According to ML-r2SCAN with HSE06 band edges, an Al_Sn center in Sc2Sn2O7 (Fd-3m) (remark: further charges may be stable) has an E(1-/0) - E_VBM of 0.87 eV.

According to ML-r2SCAN, Na6BaO4 (Cmmm) has a hole effective mass of 5.3 m₀.

According to ML-r2SCAN+rVV10, trigonal Ta2Si (01-11) with a bcc Li (110) overlayer (remark: this method failed a lab check) has a work of separation of 2.06 J/m^2.

According to ML-PBEsol, TaZnPd4Cu4 (Cmmm) has a compression modulus of 189 GPa.

At the ML-HSE06 + SOC level, the interface of Al0.5625Ga0.4375As0.3125Sb0.6875 with In0.375Al0.3125Ga0.3125As (substrate: InP(001)) (remark: this method failed a lab check) shows a conduction-band offset (In0.375Al0.3125Ga0.3125As minus Al0.5625Ga0.4375As0.3125Sb0.6875) of -0.70 eV.

According to ML-r2SCAN, La2Mg2AlCoSi3 (I-4m2) has a compression modulus of 78 GPa.

According to ML-r2SCAN, the Y2ZrAs3 (001) surface (Imm2) has a workfunction of 3.47 eV.

At the ML model of a dielectric-dependent hybrid + SOC level, Sr0.5Ca0.5SnO3/SrZr0.75Hf0.25O3 on Ba0.5Ca0.5Zr0.25Hf0.75O3(001) (remark: this method failed a lab check) shows a valence-band offset (Sr0.5Ca0.5SnO3 minus SrZr0.75Hf0.25O3) of -0.14 eV.

At the ML-r2SCAN level, the La5B4N9 (010) surface (Pbcm) shows a surface energy γ of 1.28 J/m^2.

According to ML-r2SCAN with HSE06 band edges, a Mn_Ti center in NaCuTiS3 (Pnma) (remark: further charges may be stable) has an E(1-/0) - E_VBM of 0.46 eV.

According to ML-r2SCAN, Sr2LuSbO6 (R-3) has a lattice contribution to the thermal conductivity at 300 K (directional average, single isotope per element, r2SCAN + BTE) of 1.97 W m-1 K-1.

According to ML-r2SCAN+rVV10, the NaNdS2 (100) surface (P21/c) (remark: 4f levels left out) has an ionization potential (IP) of 5.08 eV.

According to ML-r2SCAN+U, with HSE06's ε∞, PdCrSbO6 (P42nm) has an ε_s of 11.8.

At the ML model of a dielectric-dependent hybrid + SOC level, PbZrO3/LaScO3 on NdScO3(001) (remark: this method failed a lab check) shows a conduction-band offset (LaScO3 minus PbZrO3) of 2.02 eV.

At the ML-r2SCAN with HSE06 band edges level, a P_i center in praseodymium metaphosphate (C2221) (remark: further charges may be stable; 4f levels left out) shows an E(0/1+) - E_VBM of 4.26 eV.

At the ML-r2SCAN+rVV10 level, CuI(OH) (2L) (remark: this method failed a lab check) shows a work of separation of 0.347 J/m^2.

According to ML-r2SCAN, amorphous As18P25Se38Te19 (remark: a learned potential made the glass) has a static dielectric constant of 14.7.

According to ML-r2SCAN, HfRuZnSi (F-43m) has an estimated bandgap of 0.11 eV.

According to ML-r2SCAN+rVV10 with HSE06 band edges, the hexagonal Ta3AlC2 (0001)/SiC (110) [F-43m] contact (remark: this method failed a lab check) has an n-type Schottky barrier height of 0.39 eV.

At the ML-r2SCAN+rVV10 level, the HfTe2–1L-MoSSe (Se side down) interface shows an energy per unit area to separate the interface into unrelaxed slabs of 0.26 J/m^2.

At the ML model of a dielectric-dependent hybrid + SOC level, the interface of β-(Al0.625Ga0.375)2O3 with β-(Al0.375Ga0.625)2O3 (substrate: β-AlIn0.25Ga0.75O3(010)) (remark: this method failed a lab check) shows a valence-band offset (β-Al1.25Ga0.75O3 minus β-Al0.75Ga1.25O3) of -0.10 eV.

According to ML-GW (G0W0 from r2SCAN), Cs2LiInSb2 (Ibam) has an estimated bandgap of 1.53 eV.

At the ML-HSE06 on a learned potential's paths level, rubidium vacancy migration in rubidium monouranate (I4/mmm) (ion charge: 1, path: the easiest) shows a migration energy barrier of 0.89 eV.

At the ML-r2SCAN level, a dilute Ti solute in Zr (Fm-3m) shows a solution energy E_sol (elemental solute reference) of 0.35 eV.

At the ML-r2SCAN with HSE06 band edges level, Cu vacancy in CuMgPaO4 (Cmcm) (remark: further charges may be stable) shows an E(1-/0) - E_VBM of 0.64 eV.

At the ML-r2SCAN+rVV10 level, cubic GaAs (100) with a cubic YIr2 (111) overlayer, coincidence cell 4 (remark: this method failed a lab check) shows a work of separation of 2.99 J/m^2.

According to ML-LDA, the (011) surface of Zr3Al10Rh5 (Cmcm) has a workfunction of 4.43 eV.

At the ML-r2SCAN with HSE06's shift level, amorphous SiLaSrON (28.3 at.% Si, 8.9 at.% La, 5.1 at.% Sr, 23.7 at.% O and 34.1 at.% N) (remark: a learned potential made the glass; this method failed a lab check) shows an estimated optical gap E_opt from Tauc extrapolation of 4.27 eV.

According to ML-HSE06, CoS2H (R-3m) has an optical dielectric constant of 8.3.

According to ML-r2SCAN, Na4US5 (I4/m) has a G-modulus of 20.2 GPa.

At the ML-r2SCAN level, the (100) surface of MgSe (F-43m) (from the bulk band edges) shows an ionization potential (IP) of 6.45 eV.

According to ML-r2SCAN+rVV10, amorphous Si92Ba5Hf3 oxynitride with 20% N (remark: a learned potential made the glass) has an energy of formation of -2.56 eV atom⁻¹.